Surrogate-model predictions

Q: What does estimated r2SCAN+rVV10 give for the cesium (100)/indium (001) interface?
A: The W_sep is 0.8 J/m².